In La3GaPtS7, ML-estimated energy gap is 2.0 electron volts.

<!-- K0.931Cs0.019Ni1.86Se2 ML-estimated Debye temperature: 222 K -->

In the case of orthorhombic Rb2ZnGe3Te8 (P2_12_12_1, No. 19), the room-temperature ML-estimated E_g is 1.06 electron-volts.

Cs3Co60 is characterized by an ML-estimated work function of 3.7 electron volts.

Sample: B0.9Si0.1. Known ML-estimated fundamental gap: 2.20 eV.

Co2Ge3O9 is characterized by a room-temperature ML-estimated static relative permittivity of 12.6.

The material of interest, Al2Te2Se, has an ML-estimated bandgap of 1.95 eV.

Yes — the room-temperature ML-estimated melting temperature of Er2Pt17 is 2716 K.

Note that the room-temperature ML-estimated Debye temperature Θ_D of VIr2Ga2 is 220 kelvin.

The room-temperature ML-estimated photoelectric work function of Yb0.9Ca0.1 comes to 2.7 electron-volts.

Just to confirm, the room-temperature ML-estimated band-gap energy of TePRuF14 is 2.43 electron volts.

ML-estimated energy of formation of RuS1.15O0.8 is -0.71 eV per atom at RT.